A fitted model's guesses for real and hypothetical materials

At the ML-r2SCAN level, the (210) surface of NiP$_2$Ti (space group P4/nmm) shows a workfunction of 4.7 eV.